Estimates for ideal, clean interfaces

Compound, Theory, Remark, Result
W (110)/BaO (110), estimated r²SCAN+rVV10, this method failed a lab check: a work of adhesion's change between two substrates, work of interfacial separation per unit area 1.61 J/m²
I-4 Zr3Te(110) on P4/nmm ThOS(001), estimated r²SCAN+rVV10, this method failed a lab check: work of separation, interface separation energy 2.27 J/m²
P-62m TaN(10-10) on Pm-3m TlCl(110), estimated r²SCAN+rVV10, this method failed a lab check: work of separation, interface separation energy 1.6 J/m²
film of rutile IrO2 (110) on hexagonal NbN (10-10), estimated r²SCAN+rVV10, -, interface separation energy 1.73 J/m²
Pm-3m CsAu(110) on R-3c NdAlO3(11-20), estimated r²SCAN+rVV10, -, interface separation energy 0.56 J/m²
P21/c Pt5Se4(001) on Fm-3m LaBi(100), estimated r²SCAN+rVV10, -, interface separation energy 1.27 J/m²
film of cubic MgPd (100) on tetragonal HfSiS (001), estimated r²SCAN+rVV10, -, interface separation energy 1.4 J/m²
film of rhombohedral Bi (01-12) on tetragonal MnIr (101), estimated r²SCAN+rVV10, -, interface separation energy 1.98 J/m²